ML-r2SCAN+rVV10 predicts that the Ag(001)/B-ended AlB2(0001) interface (remark: this method failed a lab check) has an adhesion work (no more than twice the surface energy of the metal) of 2.19 J m-2.
ML-r2SCAN+rVV10 gives rock-salt KF(100)/orthorhombic Rb2S3(010) an interfacial dipole energy of -0.05 eV.